{"compound": "amorphous silicon yttrium scandium oxide (Y/(Si+Y+Sc) = 0.14, Sc/(Si+Y+Sc) = 0.12)", "method": "ML-DFT (r2SCAN)", "remark": "a learned potential made the glass", "ΔE_form [eV atom⁻¹]": -3.11}
{"compound": "amorphous Si88Ta12 oxynitride with 29% N", "method": "ML-DFT (r2SCAN)", "remark": "a learned potential made the glass", "ΔE_form [eV atom⁻¹]": -2.26}
{"compound": "a-S-As-Sb-Ga (25 at.% As, 22 at.% Sb and 8 at.% Ga, balance S)", "method": "ML-r2SCAN+D3", "remark": "a learned potential made the glass", "ΔE_form [eV atom⁻¹]": -0.18}
{"compound": "amorphous Si19Sb10S62Te9", "method": "ML-r2SCAN+D3", "remark": "a learned potential made the glass", "ΔE_form [eV atom⁻¹]": -0.39}